BaCa2AlGe3N7 in P21/m | ML-r2SCAN | predicted band gap 2.96 eV